{"compound": "YScCl6", "space_group": "C2", "method": "ML-r²SCAN+rVV10", "mean electron effective mass [m_e]": 4.6}
{"compound": "GdZr6MoO16", "space_group": "I422", "method": "ML-HSE06", "mean electron effective mass [m_e]": 3.0}
{"compound": "Cu3MnV4O14", "space_group": "P1", "method": "ML-r²SCAN+U", "mean electron effective mass [m_e]": 8.2}
{"compound": "PbNb2O6", "space_group": "C2/m", "method": "ML-r2SCAN", "mean electron effective mass [m_e]": 1.76}
{"compound": "MgNbTaO6", "space_group": "P42nm", "method": "ML-r2SCAN", "mean electron effective mass [m_e]": 1.89}
{"compound": "C8H14O12Sr2", "space_group": "P21/c", "method": "ML-r²SCAN+rVV10", "mean electron effective mass [m_e]": 6.2}
{"compound": "Ba2Y2S5", "space_group": "Pnma", "method": "ML-r²SCAN+rVV10", "mean electron effective mass [m_e]": 0.61}
{"compound": "C16H32N6MgO14", "space_group": "P-1", "method": "ML-r²SCAN+rVV10", "mean electron effective mass [m_e]": 12.3}